Estimated by a model fitted to DFT

Compound & Theory & Remark & Work of separation [J/m²] \\
\hline
rhombohedral MoB$_2$(01-12) on orthorhombic Cu$_3$AsS$_4$(010) & surrogate r²SCAN+rVV10 & this method failed a lab check: work of separation & 2.51 \\